Estimated by a model fitted to DFT

Task: estimate the ML-predicted HSE06 result for an interstitial Be atom directly beside one Co atom in an interstitial position in wurtzite BeO.
Answer: binding energy (positive if they attract) (Be_i(0) + Co_i(+1) → Be_i–Co_i(+1)) 1.41 eV

Q: What does ML-predicted HSE06 give for the C_Hf-Nb_Hf pair in monoclinic HfO2 in P21/c?
A: The energy lowering upon pairing, C_Hf(-3) + Nb_Hf(-1) → C_Hf–Nb_Hf(-4) is 0.47 eV.

Task: estimate the estimated HSE06 result for a vacant nitrogen site paired with interstitial chlorine in wurtzite GaN.
Answer: binding energy (positive if they attract) (v_N(+1) + Cl_i(+1) → v_N–Cl_i(+2)) 1.02 eV

Q: What does estimated HSE06 give for In on Al's site next to interstitial Na in sapphire (Al2O3) (remark: shallow levels aren't counted)?
A: The thermodynamic +1/-1 level above the valence band is 6.88 eV.

Task: estimate the ML-estimated HSE06 result for a defect pair of B on the Si site and a vanadium interstitial defect in alpha-quartz SiO2 in P3221 (remark: shallow levels aren't counted).
Answer: (1-/2-) CTL above the VBM 7.7 eV

Task: estimate the estimated HSE06 result for Ge at a site normally held by Hf adjacent to a vacancy on the Zr sublattice in HfZrO4 in Pc (an ordered alloy) (remark: shallow levels aren't counted).
Answer: thermodynamic charge transition level (-4/-6) from the valence band 4.91 eV

Task: estimate the estimated HSE06 result for Ta on Y's site next to a vacancy of Y in bixbyite Y2O3.
Answer: reaction energy gain for Ta_Y(+2) + v_Y(0) → Ta_Y–v_Y(+2) 0.68 eV

Task: estimate the ML-HSE06 result for Ca substituting for Ge and Ti on the Ge sublattice on neighbouring sites in quartz-type GeO2 (remark: shallow levels aren't counted).
Answer: 0/-1 transition level relative to the CBM (downward) 3.04 eV

Q: What does ML-predicted HSE06 give for As replacing an In atom paired with C substituting for O in bixbyite In2O3 in Ia-3?
A: The energy lowering upon pairing, As_In(+2) + C_O(+2) → As_In–C_O(+4) is 1.54 eV.

Q: What does ML-HSE06 give for a nearest-neighbor pair of an oxygen interstitial and beryllium on the indium site in InGaZnO4 in P2/m (an ordered alloy)?
A: The neutral complex dissociation energy is 1.34 eV.

Task: estimate the estimated HSE06 result for interstitial Co with Ag at a site normally held by Zr as its nearest neighbour in baddeleyite (ZrO2).
Answer: binding energy (positive if they attract) (between neutral defects) 6.1 eV

Task: estimate the surrogate r2SCAN result for Nb migration by the vacancy mechanism in Au in Fm-3m (fcc, on Au's site, paired with a vacancy of Au).
Answer: migration energy 0.98 eV

Q: What does ML-estimated HSE06 give for N on Sb's site next to Na on Ga's site in zinc-blende GaSb in F-43m?
A: The stabilization energy of the pair in N_Sb(0) + Na_Ga(-2) → N_Sb–Na_Ga(-2) is 0.94 eV.

Task: estimate the surrogate DFT-HSE06 result for the Cu interstitial paired with vanadium on a lattice site in diamond cubic elemental silicon.
Answer: pair binding energy for vanadium_{Si}⁻ + Cuᵢ⁺ ⇌ (vanadium_{Si}–Cuᵢ)⁰ (energy cost of separating the pair) 1 eV

Q: What does estimated HSE06 give for a Cl_i interstitial next to an extra, interstitial Li atom in zinc-blende GaAs in F-43m?
A: The binding energy at E_F = the valence band's top is 0.01 eV.

Q: What does surrogate r2SCAN give for P migration by the vacancy mechanism in Ga2O3 in C2/m (β-phase, on O's site, paired with a vacancy of O, charge +1)?
A: The migration enthalpy is 2.41 eV.

Q: What does surrogate HSE06 give for the Sn_Al-V_Al pair in wurtzite AlN?
A: The defect-pair binding energy for Sn_Al(+1) + v_Al(0) → Sn_Al–v_Al(+1) is 0.37 eV.

Task: estimate the ML-HSE06 hybrid DFT result for a vanadium atom occupying a carbon lattice site adjacent to a carbon self-interstitial in β-carborundum.
Answer: binding energy of the complex for vanadium_C• + Cᵢ• → (vanadium_C-Cᵢ)•• (energy cost of separating the pair) 0.9 eV

Q: What does estimated r2SCAN give for the Bi_C-V_C pair [-2] in C (diamond-cubic)?
A: The hopping barrier for long-range diffusion is 9.54 eV.

Q: What does ML-HSE06 give for Ga in place of one O atom beside a Cd_Si substitution in sinoite (Si2N2O) (remark: shallow levels aren't counted)?
A: The transition level for +1/0 relative to the VBM is 2.4 eV.

Task: estimate the surrogate HSE06 result for Ag on the Ga sublattice immediately neighbouring Hf substituting for Ga in zinc-blende GaP (remark: shallow levels aren't counted).
Answer: 0/-1 charge-state transition energy above the VBM 0.52 eV

Q: What does ML-estimated HSE06 give for a nearest-neighbor pair of a F atom at an interstitial site and Cl substituting for O in cuprite Cu2O (remark: shallow levels aren't counted)?
A: The 0/-2 ionization level above the VBM is 1.82 eV.

Q: What does ML-predicted HSE06 give for Sb interstitial with charge +5 in HfSiO4 in I41/amd (zircon-type)?
A: The kinetic barrier to long-range diffusion is 1.85 eV.

Task: estimate the ML-HSE06 result for substitutional cadmium on the indium sublattice beside substitutional aluminum on the indium sublattice in zinc-blende InP.
Answer: binding energy for E_F pinned at the conduction band's bottom 0.01 eV

Q: What does ML-estimated HSE06 give for a complex of Sn on the Ge site and Zn replacing a Ge atom in germanium?
A: The complex binding energy, Sn_Ge(0) + Zn_Ge(-2) → Sn_Ge–Zn_Ge(-2) is -0.08 eV.

Q: What does ML-HSE06 give for the Al_B-Lu_B complex in c-BN?
A: The association energy for Al_B(0) + Lu_B(0) → Al_B–Lu_B(0) is -0.21 eV.

Task: estimate the ML-estimated HSE06 result for a Fe atom occupying a Sc site next to interstitial Cu in bixbyite Sc2O3.
Answer: binding energy (positive if they attract) (Fermi level at mid-gap) 0.57 eV

Task: estimate the estimated r2SCAN result for Co-site Hf with an adjacent Co vacancy in Co (hcp).
Answer: migration barrier 1.08 eV

Q: What does ML-estimated HSE06 give for interstitial hydrogen paired with an extra, interstitial manganese atom in rutile SnO2 in P42/mnm?
A: The binding energy (positive if they attract) (between neutral defects) is 0.36 eV.

Q: What does ML-predicted HSE06 give for a complex of one Zn atom in an interstitial position and the As-on-O substitution at nearest-neighbour separation in wurtzite ZnO?
A: The pair binding energy for a Fermi level at the valence band's top is -0.65 eV.

Q: What does ML-estimated HSE06 give for a complex of Si replacing a La atom and Sn at a La site in rhombohedral LaAlO3?
A: The binding energy (positive if they attract) (Si_La(+1) + Sn_La(-1) → Si_La–Sn_La(0)) is 0.7 eV.

Q: What does ML-estimated HSE06 give for Cd on the Zr site paired with W on the Zr site in ZrSiO4 in I41/amd?
A: The energy released by the reaction Cd_Zr(-1) + W_Zr(+2) → Cd_Zr–W_Zr(+1) is 0.76 eV.